{"compound": "In₀.₆₂₅Al₀.₃₇₅As₀.₃₁₂₅P₀.₆₈₇₅/In₀.₀₆₂₅Ga₀.₉₃₇₅As₀.₈₁₂₅P₀.₁₈₇₅ heterojunction on InP(001)", "method": "ML-HSE06+SOC", "remark": "this method failed a lab check", "valence band offset Ev(In₀.₆₂₅Al₀.₃₇₅As₀.₃₁₂₅P₀.₆₈₇₅) − Ev(In₀.₀₆₂₅Ga₀.₉₃₇₅As₀.₈₁₂₅P₀.₁₈₇₅) [eV]": -0.53}
{"compound": "NaSb₀.₇₅Ta₀.₂₅O₃/CaSnO₃ heterojunction on SrTiO₃(001)", "method": "an ML model of a dielectric-dependent hybrid+SOC", "remark": "this method failed a lab check", "valence band offset Ev(NaTa₀.₂₅Sb₀.₇₅O₃) − Ev(CaSnO₃) [eV]": 0.00}
{"compound": "triclinic Cs₂InBTe₅", "space_group": "P1, #1", "system": "B vacancy, growth conditions giving the lowest defect formation energy", "method": "ML-r²SCAN with HSE06 band edges", "remark": "further charges may be stable", "midgap formation energy [eV]": 0.87}
{"compound": "Ti3CGe", "space_group": "Cmcm", "system": "(130) surface", "method": "ML-DFT-r2SCAN", "workfunction [eV]": 4.17}